RbAsS₆ (No. 7) was studied in ML-r2SCAN+rVV10, where its mean electron effective mass equals 2.39 m_e.
the Y₂Si₂O₇(110) (thortveitite structure)/CuAu(101) interface was studied in ML-r2SCAN+rVV10 with HSE06 band edges, where its electron barrier equals 2.89 eV.
Within ML-r²SCAN, the sodium cerium sulfide Na₅Ce₃S₈ (No. 166) is found to have a phonon-limited resistivity at 300 K of 149 μΩ cm.
Within ML-r2SCAN+rVV10 with HSE06 band edges, the NbSe₂/monolayer MoSi₂N₄ junction (remark: this method failed a lab check) is found to have an electron barrier of 1.90 eV.
Within ML-r²SCAN, the (001) surface of Mn2Ti3N5 (P4/nmm) is found to have a surface energy of 1.15 J/m2.
Within ML-HSE06, C₁₄H₁₀O₂ (No. 2) is found to have a predicted band gap of 3.15 eV.
Within ML-r2SCAN+rVV10, RbAg(OH)4 (C2/m) is found to have a shear modulus of 10.8 GPa.
Sm3AgAl3Ge2 (P-62m) was studied in ML-r²SCAN, where its bulk modulus equals 82 GPa.
Within ML-r2SCAN+rVV10 with HSE06 band edges, BiOBr(001) [P4/nmm] deposited on PbS(100) [Fm3̄m] is found to have a valence offset (film less substrate) of -3.29 eV.
the Cd(0001)/monolayer Bi₂Te₃ junction was studied in ML-r2SCAN+rVV10 with HSE06 band edges (remark: this method failed a lab check), where its electron barrier equals -0.80 eV.
a-SiO₂-La₂O₃-Ta₂O₅ (molar ratio 83.7:9.9:6.4) was studied in ML-r²SCAN (remark: a learned potential made the glass), where its predicted gap with tail states equals 4.25 eV.
Within ML-r2SCAN+rVV10, a-TiO₂-BaO-SiO₂ (molar ratio 56:29:15) (remark: a learned potential made the glass) is found to have a Young's modulus of 73 GPa.
intermetallic Ga₁₅Fe₈Ni₁₂Ag₅ (No. 225) was studied in ML-r²SCAN, where its predicted band gap equals 0.00 eV.
the lithium titanium gallium silicide LiTiGaSi (No. 164) was studied in ML-r²SCAN, where its plasma frequency equals 2.83 eV.
Within ML-r²SCAN, Sc₂In₂Ag₈Te₈S₃ (011) (No. 2) is found to have a surface energy of 0.23 J/m2.
Within ML-HSE06+SOC, the InP/In₀.₃₇₅Al₀.₄₃₇₅Ga₀.₁₈₇₅Sb interface on InP(001) (remark: this method failed a lab check) is found to have a hole barrier from the first layer into the second of -1.24 eV.
The (121) surface of magnesium indium nickel oxide MgIn₄NiO₈ (No. 2) (from the bulk band edges) was studied in ML-HSE06, where its ionization energy equals 6.93 eV.
Within ML-r²SCAN, the rubidium strontium hafnium oxide Rb₂SrHf₂O₆ (No. 139) is found to have a formation energy of -3.12 eV/atom.
ZrAg on diamond(111) was studied in ML-r2SCAN with HSE06 band edges (remark: this method failed a lab check), where its electron barrier equals 4.06 eV.
intermetallic YMg (041) (No. 63) was studied in an ML model of the study of adsorption in HSE06+D4 (starting from r2SCAN's structures), where its adsorption energy of H by HSE06+D4 equals -1.16 eV.
the SrₓCa₁₋ₓHfO₃ (x = 0.5)/SrHfO₃ interface on La₀.₅Bi₀.₅Al₀.₅Sc₀.₅O₃(001) was studied in an ML model of a dielectric-dependent hybrid+SOC (remark: this method failed a lab check), where its electron barrier from the first layer into the second equals -0.14 eV.
The (10-14) surface of Cs4RaAs2 (R-3m) was studied in ML-r2SCAN+rVV10, where its surface energy equals 0.26 J/m2.
intermetallic Ag₂AlSn (101) (No. 123) was studied in ML-r²SCAN, where its work function equals 4.33 eV.
VMnNiIr (Pmmm) was studied in ML-r²SCAN, where its shear modulus equals 110 GPa.
Within ML-r2SCAN with HSE06 band edges, a TaRu/F-terminated diamond(001) Schottky junction (remark: this method failed a lab check) is found to have an electron barrier of 0.84 eV.
Within ML-r2SCAN+rVV10 with HSE06 band edges, the TiSe₂/monolayer MoS₂ junction (remark: this method failed a lab check) is found to have an electron barrier of 1.24 eV.
A neutral O vacancy in BiSc2InO6 (Cmcm) (O-rich) was studied in ML-r²SCAN, where its formation energy equals 4.13 eV.
The (100) surface of Al3Cr3FeCu5 (F222) was studied in ML-r²SCAN, where its work function equals 4.55 eV.
Within ML-r2SCAN+rVV10, BiMgSbTeO₈ (No. 14) is found to have a shear modulus of 75 GPa.
AlCrBi₂Sb₂Se₉ (No. 14) was studied in ML-r2SCAN+D4, where its shear modulus equals 16.0 GPa.
Within ML-GGA-PBEsol, intermetallic LaGa₄Ru (021) (No. 65) is found to have a work function of 3.78 eV.
Within ML-r²SCAN, the barium tin sulfide BaSn₃S₄ (No. 6) is found to have an electronic permittivity by r2SCAN of 9.8.